Estimates, from a fitted model

ML-estimated band gap [electron volts]:
K$_2$MgSe$_8$Sn$_3$: 1.89
As$_2$CuO$_6$ (space group C2/c, #15): 3.00
Sr3Pr2Co2Se9: 0.96
Cs0.05CuAg1.95N4O12: 3.03
Gd$_4$NdS$_9$Sb: 1.90
Ta$_{0.85}$Te$_{0.15}$IrSn: 1.60
Al$_2$SiTe$_3$: 1.87
EuGeLi2Se4: 2.21
RbNdS2O8: 7.19
Hg2B17H17: 4.75
SrMoCl6: 1.81
Rb14Ca3ZrBr24: 5.07
GeRuS: 1.04
Br$_8$Co$_3$Cs$_2$: 2.96
Sr0.08Ba1.92ScTaO6: 4.41
Bi$_2$I$_2$SSe: 1.36
CoO$_5$ScSi: 3.23
BaO$_5$Pr$_2$Pt: 2.81
Sb$_{0.08}$Bi$_{0.92}$ClO: 3.20
AgCe0.75C0.25SN: 1.87
AlEr$_3$S$_6$ (space group Cmc2$_1$, #36): 3.06
ordered Hg$_{0.25}$Cd$_{0.5}$Zn$_{0.25}$Te: 0.99
Al$_2$Gd$_2$K$_2$MoO$_{10}$: 3.25
H$_9$K$_4$O$_{20}$Pd$_9$Yb$_3$: 2.08